Estimated by a model fitted to DFT

Crystal & Space group & Case & Method & Remark & Result \\
\hline
ZnTe & F-43m & W on Zn's site next to a vacancy of Te & surrogate hybrid DFT (HSE06) & shallow levels aren't counted & triple donor level (+3/+2) above E$_{v}$ 0.18 eV \\
alpha-CaF$_{2}$ & - & calcium vacancy defect next to tantalum at the calcium position & surrogate hybrid DFT (HSE06) & shallow levels aren't counted & double donor level (+2/+1) above E$_{v}$ 0.84 eV \\
HfZrO$_{4}$ & Pc & cobalt interstitial next to sodium at the hafnium position, ordered alloy & estimated hybrid DFT (HSE06) & shallow levels aren't counted & double donor level (+2/+1) above E$_{v}$ 0.9 eV \\
beta-SiC & - & boron at the silicon position next to gold at the silicon position & estimated hybrid DFT (HSE06) & shallow levels aren't counted & acceptor level (0/-1) above E$_{v}$ 0.76 eV \\
BN & F$\bar{4}$3m & manganese interstitial next to sulfur at the nitrogen position & ML-hybrid DFT (HSE06) & shallow levels aren't counted & triple donor level (+3/+2) above E$_{v}$ 1.45 eV \\
baddeleyite-type HfO$_{2}$ & - & strontium at the hafnium position next to cadmium at the hafnium position & estimated hybrid DFT (HSE06) & shallow levels aren't counted & donor level (+1/0) above E$_{v}$ 0.39 eV \\
HfSiO$_{4}$ & I4$_{1}$/amd & yttrium at the silicon position next to beryllium at the silicon position & estimated hybrid DFT (HSE06) & shallow levels aren't counted & acceptor level (0/-1) above E$_{v}$ 1.57 eV \\
wurtzite GaN & P6$_{3}$mc & hydrogen interstitial next to the beryllium interstitial & surrogate hybrid DFT (HSE06) & shallow levels aren't counted & transition level (+3/+1) above E$_{v}$ 1.44 eV \\